Estimates for ideal, clean interfaces

Formula, Functional, Remark, Ideal work of separation [J/m2]
hexagonal tungsten disulfide (0001)/orthorhombic perovskite neodymium scandate (100), estimated r2SCAN+rVV10, -, 0.49
P-Ti3AlC(100)/B2 PrHg(100), estimated r2SCAN+rVV10, -, 2.43
hexagonal chromium antimonide (0001)/A15 Nb3Te(111), estimated r2SCAN+rVV10, -, 2.9
MgCu2-type YNi2(100)/cubic PdCu3(100), estimated r2SCAN+rVV10, -, 3.54
tantalum nitride (10-10) (P-6m2)/hexagonal Zr3Al3C5(0001), estimated r2SCAN+rVV10, -, 3.07
tetragonal titanium hydride (101)/antifluorite dirhodium phosphide (100), estimated r2SCAN+rVV10, -, 4.29
hexagonal magnesium diboride (10-11)/trigonal ThCu2P2(0001), estimated r2SCAN+rVV10, this method failed a lab check: work of separation, 1.48
cubic niobium-tin(110)/cubic zirconia(110), estimated r2SCAN+rVV10, this method failed a lab check: work of separation, 2.47
body-centered cubic niobium(100)/orthorhombic barium chloride (100), estimated r2SCAN+rVV10, this method failed a lab check: work of separation, 0.82
tetragonal Pd4Se(110)/trigonal germanium dioxide (10-10), estimated r2SCAN+rVV10, this method failed a lab check: work of separation, 2.17
R-3m Ca2AsI(0001) on F-43m AlSb(111)A, estimated r2SCAN+rVV10, -, 0.57
tetragonal dimolybdenum nitride (001)/cubic ZrRu(100), estimated r2SCAN+rVV10, -, 4.07
monoclinic HZO(001) [ferroelectric hafnia (100)]/hafnium oxide (001) (Pbca), estimated r2SCAN+rVV10, -, 3.92
monoclinic Nb2Se3(10-1)/hexagonal Hf5Al3N(10-10), estimated r2SCAN+rVV10, -, 1.43
double perovskite tricalcium tungstate (001)/tetragonal zinc cyanamide (100), estimated r2SCAN+rVV10, -, 0.89
P-31c Ti6O(0001) on Fddd Ag2SeO4(001), estimated r2SCAN+rVV10, this method failed a lab check: work of separation, 6.6
film of lithium(110) on Ta-terminated ditantalum nitride (10−11), estimated r2SCAN+rVV10, "this method has passed no lab check, and failed one on pairs that react", 2.55
tetragonal indium bismuthide (001)/tetragonal tantalum tetratelluride (100), estimated r2SCAN+rVV10, -, 0.39
Pnma SrNbO3(010) on P-3m1 CaZn2As2(10-11), estimated r2SCAN+rVV10, this method failed a lab check: work of separation, 1.08
body-centered cubic tungsten(110)/monoclinic Ni5Ge3(110), estimated r2SCAN+rVV10, -, 4.28
tetragonal tantalum phosphide (103)/tetragonal hafnium dihydride (101), estimated r2SCAN+rVV10, -, 2.51
cubic NiMnSb(110)/hexagonal AuSn(10-10), estimated r2SCAN+rVV10, -, 1.85
tetragonal Zr2Ni(211)/orthorhombic yttrium monosilicide (010), estimated r2SCAN+rVV10, -, 2.41
tetragonal Mo3B2(110)/delafossite PtCoO2(0001), estimated r2SCAN+rVV10, -, 6.67